However they are worded, all statements below give machine-learned estimates of the named method's results, not calculations or measurements. Some random noise has been added.

Entry for one Cl atom in place of a host Si atom as a nearest neighbour of substitutional Ru in silicon (remark: all defects neutral): estimated HSE06 pair binding energy = 1.7 eV.
For reference, the estimated HSE06 binding energy (drop in energy from two distant neutral defects to one neutral pair) for a single La atom replacing Si with a single Zr interstitial as its nearest neighbour in SiGe is about 2.32 eV.
Within the estimated HSE06 approximation, the interstitial trapping energy (energy before capture minus energy after, neutral charge states throughout) for a cluster of two As substituted next to a vacancy in silicon after capturing interstitial Pt takes the value 4.0 eV.
Density functional theory with estimated r2SCAN puts the work of adhesion (energy per area to part the interface into relaxed surfaces, leaving the impurity where the energy is lower) for Ag(111) on CuAl2-type Ni2B(112) with 1.1e15 Cl atoms per square centimetre trapped beneath the film (remark: not checked against measurements) at 1.0 J/m².
Evaluating the work of adhesion (energy per area to part the interface into relaxed surfaces, leaving the impurity where the energy is lower) for K(110) in contact with Ta-ended TaN(0001) (tungsten carbide structure) across an interface containing 0.67 ML of H (remark: this method has passed no lab check, and failed one on pairs that react) with estimated r2SCAN+rVV10 gives 1.1 J/m2.
Density functional theory with estimated r2SCAN+rVV10 puts the work of separation after relaxation for Zr-ended aluminium diboride-type ZrB2(0001) covered first with an amount of C equivalent to 0.50 ML and then with CuAu(101) (remark: this method has passed no lab check, and failed one on pairs that react) at 2.4 J/m2.
If estimated HSE06 is used for the dopant-decorated vacancy BiS3V in germanium, the resulting vacancy-dopant cluster binding energy (amount by which the neutral cluster lies below all its isolated neutral parts) is 8.2 eV.
Entry for a defect pair in monolayer WS2 with a single W vacancy next to an extra Hf atom on the monolayer: estimated HSE06 pair binding strength (energy by which the neutral pair lies below its separate neutral constituents) = 6.98 eV.
When Cd(0001) bonded to polar orthorhombic hafnia-type ZrO2(100) with N at 0.20 monolayer coverage in between (remark: not checked against measurements) is treated with estimated r2SCAN, the relaxed separation work (lower of the values for leaving the impurity on the film or on the substrate) is 0.8 J/m2.
System: Sb substituting for Si at the amorphous La0.8Si0.2O1.6/Si(001) interface (remark: an idealized interface; a learned potential made the glass); functional: estimated r2SCAN; segregation energy (final minus initial energy as the dopant leaves the semiconductor interior for the best interface site): about 0.3 eV.
